| formula | symmetry | case | method | remark | result |
|---|---|---|---|---|---|
| hexagonal Zr2Fe3Ag(10-10) surface | P6_3/mmc | - | ML-r2SCAN | - | WF 3.81 eV |
| TaC (100) contact to 1L arsenene | - | - | ML-r²SCAN+rVV10 with HSE06 band edges | this method failed a lab check | electron injection barrier 0.29 eV |
| rhombohedral SrMn(BO3)2 | R-3 | - | ML-r2SCAN | - | predicted bandgap 2.45 eV |
| Au (110) contact to 1L WSe2 | - | - | ML-r²SCAN+rVV10 with HSE06 band edges | this method failed a lab check | electron injection barrier 0.72 eV |
| La3Pt4 | R-3 | (11-20) surface | ML-r2SCAN | - | WF 3.28 eV |
| tetragonal Ag3AsSe4 | I-42m | silver vacancy hopping, path: the easiest | ML-r²SCAN on a learned potential's paths | - | diffusion barrier 0.35 eV |
| orthorhombic Ca3MoN4 | Pmn2_1 | C_N defect | ML-r²SCAN with HSE06 band edges | further charges may be stable | (0/−) thermodynamic transition level above the valence band edge 1.62 eV |
| rhombohedral CsRbSc2Br8 | R-3 | - | ML-HSE06 | - | predicted bandgap 4.91 eV |
| I4/mmm Ca4Sb2O(001) on P-3m1 MgI2(0001), fit 2 | - | - | ML-r²SCAN+rVV10 | this method failed a lab check | work of separation 0.26 J m-2 |
| orthorhombic Zn12Cu10IrRu | C222 | - | ML-r2SCAN | - | predicted bandgap 0.00 eV |
| C4H8Cd3N6O10S2 | P21/c | interstitial O, in the growth that favours it most | ML-r²SCAN with HSE06 band edges | further charges may be stable | formation energy with the Fermi level at midgap 2.52 eV |
| TiAgZn3 | P4/nmm | - | ML-r2SCAN | - | predicted bandgap 0.00 eV |
| orthorhombic BiVO4(121) surface | Pnna | from the bulk band edges | ML-HSE06 | - | valence band maximum below the vacuum level 8.12 eV |
| monoclinic Sr2MgReO6(71-1) surface | C2/m | - | ML-r2SCAN | - | WF 3.54 eV |
| Ga (010) on MoN-terminated MoN (11−20) | - | - | ML-r²SCAN+rVV10 | this method failed a lab check | work of separation 2.49 J m-2 |
| orthorhombic Hf3RhO(041) surface | Cmcm | - | ML-r²SCAN+rVV10 | - | WF 3.85 eV |
| monoclinic K3Y2ScO6 | C2/m | - | ML-r²SCAN and HSE06 | - | low-frequency dielectric constant 14.3 |
| ZnTiO3 | R3c | Al on Ti's site | ML-r²SCAN with HSE06 band edges | further charges may be stable | (0/−) thermodynamic transition level above the valence band edge 0.71 eV |
| monoclinic MnZrSe3(010) surface | C2/m | - | ML-r2SCAN | - | γ_surf 0.42 J m-2 |
| orthorhombic Cu2GeO4 | Fddd | - | ML-r2SCAN | without LO-TO splitting | highest phonon wavenumber at q = 0 (without LO–TO splitting) 780 cm^-1 |
| GdB6 on AlGaN2(0001) | - | - | ML-r²SCAN with HSE06 band edges | this method failed a lab check; 4f levels left out | electron injection barrier 0.60 eV |
| amorphous Sb29Sn8Ba63 | - | - | ML-r²SCAN+rVV10 | a learned potential made the glass | tensile modulus 25.3 GPa |
| SnO2 (110) grown on Sc2O2S (0001) | - | - | ML-r²SCAN+rVV10 with HSE06 band edges | - | VBO (SnO2 relative to Sc2O2S) -2.22 eV |
| NiAl(110) on ZnO(11−20) (wurtzite structure) | - | - | ML-r²SCAN+rVV10 with HSE06 band edges | - | electron injection barrier -0.07 eV |